Estimates, from a fitted model

Columns: ML-estimated hardness [gigapascals]; ML-estimated bulk modulus [GPa]; ML-estimated atomic volume [Å³]; ML-estimated thermal conductivity [W/(m K)]; ML-estimated Debye temperature [K]
LiO₁₂SbSr₃Zr₃ = 8.0, 134, 13.33, 1.68, 498
Ni₁.₈₅Mn₀.₁₅C = 7.7, 205, 9.71, 10.5, 413
GeHfHo = 4.28, 93, 22.1, 10.2, 264
Fe2.01Mn0.03Mo2.8608W0.1192O8 = 6.3, 143, 11.10, 4.46, 433
BGdNi₃ = 6.3, 146, 12.67, 18.5, 353
FeMnO₄ = 10.1, 153, 10.04, 8.4, 583
CeGeHf = 4.46, 73, 24.2, 4.69, 230
Ge₀.₉₈Mo₀.₀₂Te = 1.13, 36.5, 27.2, 1.87, 213